Estimates from a network trained on simulations for real and hypothetical materials (not first-principles results)

With ML-r2SCAN+rVV10 with HSE06 band edges, we obtain for a lithium substitutional on mercury (Li_Hg) in tetragonal Mn2HgMgS4 (I-42m) (remark: further charges may be stable) a (0/1-) charge transition level above the VBM of 0.5 eV. Calculations on Cs2KScF6 (Fm-3m) with ML-r2SCAN meta-GGA yield a conduction-band effective mass of 2.6 m0. Calculations on SrNi(PO4)2 (C2/m) with ML-r2SCAN+U yield a conduction-band effective mass of 2.6 m0. Calculations on tetragonal Pb2RbI5 (I4/mcm) with ML-r2SCAN meta-GGA yield an E_f of -1.0 eV per atom. With ML-r2SCAN meta-GGA, we obtain for monoclinic ReNb7Ta7IrO40 (Cm) (evaluated at temperature T = 300 K) a lattice thermal conductivity κ_l in the absence of isotopic disorder of 2.4 W/m-K. Calculations on monoclinic Mn2Mo3 (C2/m) with ML-r2SCAN meta-GGA yield a ρ(300 K) of 59 uOhm cm. With ML-r2SCAN meta-GGA, we obtain for triclinic ZrPbCa2O6 (P-1) a predicted VBM–CBM gap of 2.6 eV. With ML-r2SCAN+rVV10 with HSE06 band edges, we obtain for Al(110) on CaMg2N2(0001) (remark: this method failed a lab check) a barrier height Φ_Bn of 1.6 eV. Calculations on VTe2/1L GeS with ML-r2SCAN+rVV10 with HSE06 band edges (remark: this method failed a lab check) yield a barrier height Φ_Bn of 1.7 eV. Calculations on I4/mmm La2O2Te(101) on P42/mnm TiO2(100) with ML-r2SCAN+rVV10 with HSE06 band edges yield a VBO (La2O2Te − TiO2) of 3.0 eV. Calculations on tetragonal AlCo5Zr2B2 (P4/mbm) with ML-r2SCAN meta-GGA yield a free-carrier plasma frequency of 2.7 eV. Calculations on hexagonal Ti3Zn2O8 (P63mc) with ML-r2SCAN+U yield a predicted VBM–CBM gap of 2.9 eV. With ML-r2SCAN+rVV10 with HSE06 band edges, we obtain for the Tl(0001)–BaO(001) (rock salt type) interface a barrier height Φ_Bn of 1.4 eV. Calculations on orthorhombic CoGePd2As2 (Ibam) with ML-r2SCAN meta-GGA yield a free-carrier plasma frequency of 3.6 eV. Calculations on bilayer La2TeI2 with ML-r2SCAN+rVV10 (remark: this method failed a lab check) yield a work of separation W_sep of 0.21 J m-2. Calculations on CuAu(101) on HfC(001) (rock salt structure) with ML-r2SCAN+rVV10 (remark: this method failed a lab check) yield a W_sep of 2.2 J m-2. Calculations on orthorhombic Zr6AuN4 (Cmcm) with ML-r2SCAN meta-GGA yield a shear elastic modulus of 107 GPa. Calculations on the (Pd_Te + Te_Pd) defect complex in hexagonal PdTe (P63/mmc) (charge: 0) with ML-r2SCAN meta-GGA yield an energy required to interchange two atoms on nearby lattice sites of 2.6 eV. With ML-r2SCAN+rVV10, we obtain for a-Si45P41O14 (mass density 2.877 g cm⁻³) (remark: a learned potential made the glass) a ΔE_f of -0.3 eV per atom. With ML-r2SCAN and HSE06, we obtain for trigonal Y28PrS21N15 (P312) a high-frequency dielectric constant of 5.8. With ML-r2SCAN meta-GGA, we obtain for monoclinic Cs2GeF4 (P21/m) a B_0 of 15 GPa. With ML-r2SCAN+rVV10, we obtain for C13H11SbO3Se (P-1) a predicted VBM–CBM gap of 2.7 eV. Calculations on the Y5Sn3/O-terminated diamond(110) interface with ML-r2SCAN meta-GGA yield an interface energy per unit area of -3.5 J m-2. Calculations on trigonal SnSc2SrGeO8 (P3221) with ML-r2SCAN meta-GGA yield an E_f of -2.8 eV per atom. Calculations on OsSeS (Pmn21) with ML-HSE06 hybrid DFT yield a predicted VBM–CBM gap of 1.0 eV. Calculations on monoclinic C4H14Cl4P2Re (P21/c) with ML-r2SCAN+rVV10 yield a conduction-band effective mass of 18 m0. Calculations on Pnma GdAlO3(110) on P6/mmm YCo5(10-10), fit 2 with ML-r2SCAN+rVV10 (remark: this method failed a lab check) yield a W_sep of 2.3 J m-2. With ML-HSE06 + spin-orbit coupling, we obtain for In0.875Ga0.125As0.75Sb0.25/Al0.5625Ga0.4375Sb on InP(001) (remark: this method failed a lab check) a CBO (Al0.5625Ga0.4375Sb − In0.875Ga0.125As0.75Sb0.25) of 1.0 eV. With ML-r2SCAN with HSE06's shift, we obtain for a-As46Sb39S15 (remark: a learned potential made the glass; this method failed a lab check) a predicted Tauc optical gap of 0.4 eV. Calculations on Sr4AsS2Cl (C2/c) with ML-r2SCAN+rVV10 yield a predicted VBM–CBM gap of 1.6 eV. With ML-r2SCAN meta-GGA, we obtain for monoclinic Ni2Ca3Sr2 (C2/m) a predicted VBM–CBM gap of 0.0 eV. With ML-r2SCAN+rVV10 with HSE06 band edges, we obtain for the Cu(001)–ZnTiO3(10−14) (ilmenite type) interface a barrier height Φ_Bn of 1.3 eV.